These calculated values have been blurred a little, so none is exact.

The approximate r2SCAN+rVV10 with HSE06 band edges result for the conduction band offset ΔEc (positive if lower in HfSe3) of Cm ScAl3N4(010) [wurtzite (11-20)] on P21/m HfSe3(10-1) is 1.93 eV.
The conduction band offset ΔEc (positive if lower in SrHfO3) that approximate r2SCAN+rVV10 with HSE06 band edges assigns to the orthorhombic SrBi2Ta2O9(100)/orthorhombic SrHfO3(010) heterojunction is -1.82 eV.
Entry for the anti-Ruddlesden-Popper Ca4P2O(110)/orthorhombic Sb2Se3(100) heterojunction: approximate r2SCAN+rVV10 with HSE06 band edges conduction band offset ΔEc (positive if lower in Sb2Se3) = 1.27 eV.
If approximate r2SCAN+rVV10 with HSE06 band edges is used for the cubic PbS(100)/skutterudite IrAs3(100) heterojunction, the resulting conduction band offset ΔEc (positive if lower in IrAs3) is about -0.03 eV.
For the conduction band offset ΔEc (positive if lower in RbLuO2) of the hexagonal ZnO(0001)A/rhombohedral RbLuO2(0001) heterojunction, approximate r2SCAN+rVV10 with HSE06 band edges yields -3.7 eV.
With exchange and correlation described by approximate r2SCAN+rVV10 with HSE06 band edges, the conduction band offset ΔEc (positive if lower in Mg2Si) for the rhombohedral NaHoS2(0001)/antifluorite Mg2Si(111) heterojunction (remark: 4f levels left out) is about 0.5 eV.
In the case of the trigonal La2O3(01-11)/orthorhombic BaZnOS(011) heterojunction, the conduction band offset ΔEc (positive if lower in BaZnOS) from approximate r2SCAN+rVV10 with HSE06 band edges is about 0.3 eV.
What does approximate r2SCAN+rVV10 with HSE06 band edges give for the conduction band offset ΔEc (positive if lower in ZnS) of Pnma SrCaSn(100) on F-43m ZnS(110)? -0.3 eV.
The approximate r2SCAN+rVV10 with HSE06 band edges result for the conduction band offset ΔEc (positive if lower in PbTiO3) of I41/amd Mg2NF(001) on P4mm PbTiO3(210) is 1.1 eV.
The approximate r2SCAN+rVV10 with HSE06 band edges value of the conduction band offset ΔEc (positive if lower in TeO2) for the β-BeO2H2(001)/tetragonal TeO2(101) heterojunction is about 2.34 eV.
In this work, the conduction band offset ΔEc (positive if lower in Pb2ZrTiO6) for I4/m Ba2CaWO6(001) on I4mm Pb2ZrTiO6(110) [perovskite (100)] at the approximate r2SCAN+rVV10 with HSE06 band edges level is about -0.11 eV.
Approximate r2SCAN+rVV10 with HSE06 band edges predicts the conduction band offset ΔEc (positive if lower in CuInO2) for the cubic ZnGa2O4(111)/rhombohedral CuInO2(01-12) heterojunction to be about 0.94 eV.
The approximate r2SCAN+rVV10 with HSE06 band edges value of the conduction band offset ΔEc (positive if lower in GaN) for the zircon-type TaBO4(110)/cubic GaN(110) heterojunction is about 0.4 eV.
In the case of the cubic CrN(100)/zircon-type TaBO4(100) heterojunction, the conduction band offset ΔEc (positive if lower in TaBO4) from approximate r2SCAN+rVV10 with HSE06 band edges is -0.7 eV.
Q: What is the approximate r2SCAN+rVV10 with HSE06 band edges conduction band offset ΔEc (positive if lower in As2Se3) for the cubic Ca3SnO(110)/monoclinic As2Se3(010) heterojunction? A: -0.48 eV.
Applied to the zinc-blende AlSb(110)/cubic ScAuSn(110) heterojunction, approximate r2SCAN+rVV10 with HSE06 band edges gives the conduction band offset ΔEc (positive if lower in ScAuSn) as 0.33 eV.
Within approximate r2SCAN+rVV10 with HSE06 band edges, the conduction band offset ΔEc (positive if lower in CaGe2O5) for the orthorhombic PtF4(010)/triclinic CaGe2O5(010) heterojunction comes to -1.6 eV.
